Surrogate-model predictions

[ML-predicted r2SCAN+rVV10] orthorhombic perovskite-structured SrSnO3 (001)–NiAl (110) interface (remark: this method failed a lab check: a work of adhesion's change between two substrates): work of separation = 2.07 J/m^2
[ML-predicted r2SCAN+rVV10] cubic Mo3Si (110) deposited on ferroelectric orthorhombic HfO2 (110) (remark: this method failed a lab check: work of separation): work of separation = 2.54 J/m^2
[ML-predicted r2SCAN+rVV10] tetragonal FePd (101) deposited on cubic ZrB12 (111): work of separation = 4.58 J/m^2
[ML-predicted r2SCAN+rVV10] cubic BaMoO3 (110) deposited on cubic TbNiSb (110) (remark: this method failed a lab check: work of separation): work of separation = 1.8 J/m^2
[ML-predicted r2SCAN+rVV10] fcc Pd (111) deposited on monoclinic BiO2 (100) (remark: this method failed a lab check: work of separation): work of separation = 0.98 J/m^2
[ML-predicted r2SCAN+rVV10] Rh(001) on OsO2(101) (rutile structure) (remark: this method has passed no lab check, and failed one on pairs that react): work of separation = 3.13 J/m^2
[ML-predicted r2SCAN+rVV10] hexagonal LaGa2 (10-11) deposited on hexagonal YGa2 (0001): work of separation = 1.99 J/m^2
[ML-predicted r2SCAN+rVV10] L10 MnPt (001) deposited on orthorhombic ZrPtGe (001): work of separation = 3.92 J/m^2
[ML-predicted r2SCAN+rVV10] β-Ta2N (11-2-1) deposited on tetragonal MgF2 (101) (remark: this method failed a lab check: work of separation): work of separation = 1.23 J/m^2
[ML-predicted r2SCAN+rVV10] cubic BeSe (110) deposited on orthorhombic Zn2SnO4 (100) [spinel (110)]: work of separation = 1.7 J/m^2
[ML-predicted r2SCAN+rVV10] orthorhombic NiSi (001) deposited on orthorhombic Cu3Sn (100): work of separation = 2.37 J/m^2
[ML-predicted r2SCAN+rVV10] Fm-3m TiC(100) on I4/mcm KN3(001) (remark: this method failed a lab check: work of separation): work of separation = 0.95 J/m^2
[ML-predicted r2SCAN+rVV10] tetragonal Ba2Nb5O9 (001) deposited on trigonal Ge2As2Te5 (0001) (remark: this method failed a lab check: work of separation): work of separation = 0.93 J/m^2
[ML-predicted r2SCAN+rVV10] orthorhombic perovskite-structured LaScO3 (010)–Mg (0001) interface (remark: this method failed a lab check: a work of adhesion's change between two substrates): work of separation = 1.45 J/m^2
[ML-predicted r2SCAN+rVV10] C2/m BiSe2(10-1) on Pmn21 Cu2HgSiSe4(010): work of separation = 0.47 J/m^2
[ML-predicted r2SCAN+rVV10] B2 ErMg (100) deposited on zinc-blende BeTe (110) (remark: this method failed a lab check: work of separation): work of separation = 1.59 J/m^2